ML-r2SCAN+rVV10 predicts that the (11-21) surface plane of Ca1 F18 N1 O1 P3 (P3) (from the bulk band edges) has a valence band maximum below the vacuum level of 9.6 eV.
ML-r2SCAN+U gives the (3 1 -1) surface plane of Ca1 Cu1 Ge2 O6 (C2/c) (from the bulk band edges) a valence band maximum below the vacuum level of 6.9 eV.
ML-r2SCAN+rVV10 predicts that the (110) surface of CdSiAs2 (I-42d) (from the bulk band edges) has a valence band maximum below the vacuum level of 5.2 eV.
ML-r2SCAN meta-GGA predicts that the (10-10) surface plane of Ag1 As1 Ca1 (P6₃/mmc) (from the bulk band edges) has a valence band maximum below the vacuum level of 3.0 eV.
ML-r2SCAN meta-GGA gives the (1 -1 1) surface plane of Na4 S1 Se4 W1 (P-1) (from the bulk band edges) a valence band maximum below the vacuum level of 5.1 eV.
ML-r2SCAN+U gives the (1 0 -2) surface plane of Cl1 F6 Fe1 (P2₁) (from the bulk band edges) a valence band maximum below the vacuum level of 9.7 eV.
ML-HSE06 hybrid DFT gives the (0 0 1) surface plane of Ge1 Si7 (I-42m) (from the bulk band edges) a valence band maximum below the vacuum level of 5.1 eV.
ML-r2SCAN+rVV10 predicts that the (0 1 2) surface plane of C2 F3 Rh1 (P2₁/m) (from the bulk band edges) has a valence band maximum below the vacuum level of 6.8 eV.
ML-HSE06 hybrid DFT gives the (2-1-16) surface plane of F6 Ir1 Zn1 (P-31c) (from the bulk band edges) a valence band maximum below the vacuum level of 9.2 eV.
ML-HSE06 hybrid DFT predicts that the (1 1 0) surface plane of Ba1 F8 Hg2 (I422) (from the bulk band edges) has a valence band maximum below the vacuum level of 9.3 eV.
ML-r2SCAN+rVV10 predicts that the (0 1 0) surface plane of C₁₄H₁₆CuN₆I₂ (Cmc2₁) (from the bulk band edges) has a valence band maximum below the vacuum level of 5.4 eV.
ML-HSE06 hybrid DFT gives the (0 1 0) surface plane of Fe1 O6 V2 (C2/m) (from the bulk band edges) a valence band maximum below the vacuum level of 6.7 eV.